Values estimated by a neural network for possibly hypothetical materials

Task: estimate the ML-r2SCAN, quasi-harmonic to first order result for O4SbY (#141).
Answer: αV/3 at 300 K (r2SCAN) 2.9 10⁻⁶/K

Q: What does ML-r2SCAN+rVV10 with HSE06 band edges give for Fd-3m C(100) on C2/m AlWO4(20-1)?
A: The valence band offset of C with respect to AlWO4 is 0.55 eV.

Q: What does ML-DFT-PBEsol give for Ni2SrS3 (Cc)?
A: The B0 is 63 GPa.

Q: What does an ML model of the study of a defect (r2SCAN, against HSE06's band edges) give for a Sn substitutional on Si in CdN2Si (#33) (remark: further charges may be stable)?
A: The ΔHf of the defect at EF = E_VBM + Eg/2 in its most favorable growth limit is 1.76 eV.